Task: estimate the ML-r²SCAN+rVV10 result for hexagonal TiMgRb$_3$Br$_9$ (space group P6$_3$22).
Answer: modulus of elasticity in shear 8.3 GPa

Task: estimate the ML-DFT (r2SCAN) result for tetragonal PtCaSiN (space group P4/nmm).
Answer: modulus of elasticity in shear 65 GPa

Task: estimate the ML-r²SCAN+rVV10 result for trigonal Ge$_3$Te$_2$ (space group P$\bar{3}$m1).
Answer: modulus of elasticity in shear 22.7 GPa

Q: What does ML-DFT (r2SCAN) give for tetragonal AlZnCu$_2$Ag$_2$Cr$_2$ (space group P$\bar{4}$m2)?
A: The modulus of elasticity in shear is 41.7 GPa.